Calculated results with some random noise added

Within approximate HSE06, interstitial N next to interstitial N in baddeleyite-type HfO2 (remark: the host may rearrange around N_i–N_i(-4); N_i–N_i(-4) may not be converged; N_i–N_i(-6) can rearrange into a lower defect; N_i–N_i(-6) is lower with its parts further apart; the host may rearrange around N_i–N_i(-6); N_i–N_i(-6) may not be converged) is found to have a transition level above valence band (-4/-6) of 5.18 eV.